Machine-learning estimates

Q: What does ML-HSE06 give for BaMn2I2Cl13 in #55?
A: The estimated band gap is 0.55 eV.

Q: What does ML-HSE06 give for KLaMgWO6 in #7?
A: The estimated band gap is 4.72 eV.